ML-r2SCAN meta-GGA gives La6Y5Ge [Immm] an electronic DOS at the Fermi energy of 1.01 per eV per atom.
ML-r2SCAN meta-GGA predicts that hexagonal YZr2Mg6 [P6/mmm] has an electronic DOS at the Fermi energy of 0.671 per eV per atom.
ML-r2SCAN meta-GGA gives InGa7Pd6Pt2 [Fm-3m] an electronic DOS at the Fermi energy of 0.305 per eV per atom.
ML-r²SCAN+U gives rhombohedral Yb2Mn3V3Co4Ru4O24 [R3m] an electronic DOS at the Fermi energy of 0.324 per eV per atom.